Estimates from a network trained on simulations.

We ran ML-r²SCAN+rVV10 and r²SCAN on orthorhombic TaRb3Se2O2 (Cmm2, orthorhombic) and found that its abs(d_h) is 2.16 pC/N.
When monoclinic Ga2TaAl2 (C2/m, monoclinic) is calculated with ML-DFT (r2SCAN), the ħω_p,min is 3.27 eV.
We ran ML-DFT (r2SCAN) on WFeRh (Pnma) and found that its absolute spin polarisation at the Fermi level is 0.1 %.
When CaLaZrSc (P3m1) is calculated with ML-DFT (r2SCAN), the real part of the dielectric function at 633 nm is -7.4.
When AlNiBAu (Amm2) is calculated with ML-DFT (r2SCAN), the L* value is 76.7.
When Ga vacancy in In3GaSb4 (P-43m) is calculated with ML-hybrid DFT (HSE06) (remark: further charges may be stable), the (1+/0) thermodynamic transition level below the conduction band edge is 0.13 eV.
When monoclinic HfCaSi2O7 (C2, monoclinic) is calculated with ML-DFT (r2SCAN), the largest longitudinal piezoelectric voltage constant is 62 mV m/N.
When rhombohedral Pt2Mo4Li2Se2O7 (R3m, rhombohedral) is calculated with ML-DFT (r2SCAN), the absolute spin polarisation at the Fermi level is 8.6 %.